| compound | theory | remark | formation energy [eV/atom] |
|---|---|---|---|
| a-B46Co33Fe10Zr11 | ML-DFT (r2SCAN) | a learned potential made the glass | -0.19 |